Rough figures, taken from calculations and perturbed at random

Within approximate HSE06, As on Ga's site next to Cu on Ga's site in zinc-blende GaAs in F-43m is found to have a binding energy E_b ((As_Ga-Cu_Ga)• from As_Ga•• + Cu_Ga′, positive means attraction) of 0.63 eV.